# Machine-learning estimates for materials that may not exist (not simulated directly)

[ML-DFT (r2SCAN)] Mg2Ga2PN5 in P1, #1, neutral Ga vacancy defect, at the Ga-rich extreme: defect formation enthalpy ΔHf = 6.58 eV
[ML-DFT (r2SCAN)] Y5MgIn2 in Amm2, #38: rigidity modulus = 30.0 GPa
[ML-r2SCAN+rVV10] Mg2AuSbO6 in I212121: estimated energy gap = 2.05 eV
[ML-r2SCAN+rVV10] Rb3TeSe3Br in R3m: average electron effective mass = 0.70 m_0
[ML-DFT (r2SCAN)] (001)-oriented Rb3Sc7O3Se15 surface in Cm, #8: surface energy per unit area = 0.18 J/m2
[ML-DFT (r2SCAN)] crystalline TaYC2 on amorphous Al2O3 with 7 O/nm² between them (remark: a learned potential made the glass; this method failed a lab check): effective metal work function = 3.96 eV
[ML-DFT (r2SCAN)] (041)-oriented EuPtTiTe5 surface in Cmmm, #65: work function Φ = 4.87 eV
[ML-DFT (r2SCAN)] In in I4/mmm, #139, dilute limit of Mg doping: solution energy relative to the elemental solute = -0.02 eV